# Learned estimates of DFT results for known or invented materials

Formula & Space group & Method & Result \\
\hline
monoclinic Ba5Al5In5Te8Se12 & P2_1/m, monoclinic & ML-r2SCAN+rVV10 and r2SCAN & Eb (hole polaron) 40 meV \\
monoclinic Zr2Zn6CoAu4 & C2/m, monoclinic & ML-r2SCAN meta-GGA & ratio of bulk modulus to shear modulus 3.3 \\
orthorhombic TiGeTe3Se & Cmc2_1, orthorhombic & ML-r2SCAN+rVV10 and r2SCAN & ωLO,max 299 1/cm \\
SnTiO4 & P1 & ML-r2SCAN meta-GGA & cohesive energy of the solid 5.8 eV atom⁻¹ \\